Estimates for ideal, clean interfaces

According to ML-estimated r2SCAN+rVV10, Cr$_2$AlC(0001) [P6$_3$/mmc]/Sn(100) [I4$_1$/amd] has a work of separation of 3.23 J m-2.
At the ML-estimated r2SCAN+rVV10 level, Cu$_3$Al(001) [Pmmn]/Rh(100) [Fm$\bar{3}$m] shows a work of separation of 4.26 J m-2.